Machine-learning estimates, not calculations

formula	space group	case	method	remark	result
alpha-Al2O3	R-3c	Cu on Al's site next to a vacancy of O	ML-predicted hybrid DFT (HSE06)	shallow levels aren't counted	(+2/+1) thermodynamic transition level above the valence band edge 0.7 eV
garnet Y3Al5O12	-	C_i migration, charge state +4	ML-estimated DFT (r2SCAN)	-	migration barrier 1.42 eV
bixbyite In2O3	Ia-3	Ca on In's site next to interstitial O	ML-predicted hybrid DFT (HSE06)	-	E_bind for (Ca_In–O_i)⁺¹ from Ca_In⁻¹ + O_i⁺² (> 0 is attractive) 1.68 eV
wurtzite GaN	P63mc	Lu on Ga's site next to W on Ga's site	ML-estimated hybrid DFT (HSE06)	-	E_bind for (Lu_Ga–W_Ga)⁺² from Lu_Ga⁰ + W_Ga⁺² (> 0 is attractive) 0.16 eV
monoclinic HfO2	-	(F_O–Mn_i) defect complex	ML-predicted hybrid DFT (HSE06)	-	E_bind for Fermi level in the middle of the gap (> 0 is attractive) -0.14 eV
2H-MoS2	-	(As_Mo–Nb_Mo) defect complex	surrogate hybrid DFT (HSE06)	shallow levels aren't counted	(−1/−2) thermodynamic transition level above the valence band edge 0.72 eV
cubic diamond (C)	-	(Cu_i–Ni_i) defect complex	ML-hybrid DFT (HSE06)	shallow levels aren't counted	(−1/−2) thermodynamic transition level above the valence band edge 5.18 eV
4H-SiC	P63mc	Cl on C's site next to Cl on Si's site	surrogate hybrid DFT (HSE06)	-	E_bind for (Cl_C–Cl_Si)⁺¹ from Cl_C⁺¹ + Cl_Si⁰ (> 0 is attractive) 3.71 eV
wurtzite AlN	P63mc, hexagonal	(C_Al–Ni_i) defect complex	surrogate hybrid DFT (HSE06)	-	E_bind for Fermi level in the middle of the gap (> 0 is attractive) 1.59 eV
ordered Hf0.5Zr0.5O2	Pc, monoclinic	(Al_Hf–Br_O) defect complex, ordered alloy	estimated hybrid DFT (HSE06)	shallow levels aren't counted	(+3/+2) thermodynamic transition level above the valence band edge 0.66 eV
β-Ga2O3	-	(Y_Ga–N_i) defect complex	ML-estimated hybrid DFT (HSE06)	-	E_bind for (Y_Ga–N_i)⁻¹ from Y_Ga⁰ + N_i⁻¹ (> 0 is attractive) 0.42 eV
tetragonal ZrO2	-	vacancy-mediated Ta diffusion on the Zr sublattice, charge state -3	estimated hybrid DFT (HSE06)	-	migration barrier 3.66 eV
diamond-cubic Ge	Fd-3m, cubic	(P_Ge–N_i) defect complex	surrogate hybrid DFT (HSE06)	shallow levels aren't counted	(+1/0) thermodynamic transition level above the valence band edge 0.05 eV
HfSiO4	I41/amd	B on Hf's site next to Mg on Si's site	estimated hybrid DFT (HSE06)	-	E_bind for neutral defects (> 0 is attractive) 2.09 eV
beta-Si3N4	-	(P_Si–Cr_i) defect complex	ML-hybrid DFT (HSE06)	-	E_bind for Fermi level at the conduction band minimum (> 0 is attractive) 1.45 eV
quartz (SiO2)	P3221, trigonal	(Ge_Si–Si_i) defect complex	ML-hybrid DFT (HSE06)	shallow levels aren't counted	(+1/0) thermodynamic transition level below the conduction band edge 3.34 eV